Task: estimate the ML-r2SCAN+rVV10 result for hexagonal SnCuDy3S7 (space group No. 173).
Answer: static relative permittivity 15.1